Surrogate-model predictions

ML-r2SCAN gives Fe_int(+3) in HfO2 in Pca21 (polar orthorhombic) a migration energy of 2.71 eV.
surrogate HSE06 gives interstitial Mn atoms in charge state +3 in tetragonal ZrO2 a migration enthalpy of 2.09 eV.